Estimates for ideal, clean interfaces

estimated r2SCAN+rVV10 gives a bcc Mo(110)/B₂₇-TiB(001) junction an ideal work of separation (W_sep) of 4.54 J m-2.
estimated r2SCAN+rVV10 predicts that a film of Al(001) on BaF₂(110) (remark: this method failed a lab check: a work of adhesion's change between two substrates) has a separation work of 0.45 J m-2.
estimated r2SCAN+rVV10 gives a tetragonal CuAl₂(101)/hexagonal Mg(10-10) junction an ideal work of separation (W_sep) of 1.76 J m-2.
estimated r2SCAN+rVV10 gives a tetragonal CoPt(100)/cubic Rb₂Se(110) junction (remark: this method failed a lab check: work of separation) an ideal work of separation (W_sep) of 1.11 J m-2.
estimated r2SCAN+rVV10 gives Imma BaPbO3(001) on Pnma ScAlO3(100) an ideal work of separation (W_sep) of 1.61 J m-2.
estimated r2SCAN+rVV10 gives an orthorhombic Ru₂Si(001)/tetragonal CuAu(110) junction an ideal work of separation (W_sep) of 3.05 J m-2.
estimated r2SCAN+rVV10 gives Fm-3m PbSe(111) on P63/mmc MoSe2(0001) an ideal work of separation (W_sep) of 0.28 J m-2.
estimated r2SCAN+rVV10 predicts that an orthorhombic YSi(001)/cubic La(100) junction has an ideal work of separation (W_sep) of 1.94 J m-2.
estimated r2SCAN+rVV10 predicts that an orthorhombic W₂C(010)/orthorhombic ZnSb(100) junction (remark: this method failed a lab check: work of separation) has an ideal work of separation (W_sep) of 2.37 J m-2.
estimated r2SCAN+rVV10 gives a hexagonal Sc₅Si₃(10-10)/rhombohedral RbLaSe₂(0001) junction (remark: this method failed a lab check: work of separation) an ideal work of separation (W_sep) of 0.34 J m-2.
estimated r2SCAN+rVV10 gives a cubic YPt₃(111)/fcc Al(111) junction an ideal work of separation (W_sep) of 3.53 J m-2.
estimated r2SCAN+rVV10 gives a monoclinic Pt₃Si(110)/cubic KZnF₃(100) junction (remark: this method failed a lab check: work of separation) an ideal work of separation (W_sep) of 0.99 J m-2.
estimated r2SCAN+rVV10 predicts that a tetragonal CoSn₂(101)/rock-salt TbTe(100) junction has an ideal work of separation (W_sep) of 1.02 J m-2.
estimated r2SCAN+rVV10 gives a film of Au(111) on MgSiN₂(100) (remark: this method failed its lab check) a separation work of 1.39 J m-2.
estimated r2SCAN+rVV10 gives a tetragonal TiAl₃(001)/cubic RbI(100) junction (remark: this method failed a lab check: work of separation) an ideal work of separation (W_sep) of 0.5 J m-2.
estimated r2SCAN+rVV10 gives an orthorhombic VB(010)/cubic TiNiSn(100) junction (remark: this method failed a lab check: work of separation) an ideal work of separation (W_sep) of 3.78 J m-2.